Surrogate-model predictions

Formula, Theory, Remark, Work of separation [J/m²]
tetragonal Ba₃TiS₅(001)/cubic PbS(100), ML-predicted r2SCAN+rVV10, -, 0.6
P63/mmc Ru(0001) on Cmcm Al2TiO5(010), ML-predicted r2SCAN+rVV10, this method failed a lab check: work of separation, 1.3
antifluorite Rh₂P(111)/cubic ZnS(111)A, ML-predicted r2SCAN+rVV10, this method failed a lab check: work of separation, 1.5
I4/mmm In(001) on I4/mcm Ta2B(101), ML-predicted r2SCAN+rVV10, -, 2.8
tetragonal WB(112)/fcc Cu(111), ML-predicted r2SCAN+rVV10, -, 3.4
3C-Ag(100)/hexagonal YB₂(10-10), ML-predicted r2SCAN+rVV10, -, 2.5
Al₃Sc(111) deposited on Al-terminated AlB₂(0001) (aluminium diboride structure), ML-predicted r2SCAN+rVV10, "this method has passed no lab check, and failed one on pairs that react", 2.2
Pm-3m SrMg(110) on Fm-3m Ag(110), ML-predicted r2SCAN+rVV10, -, 1.9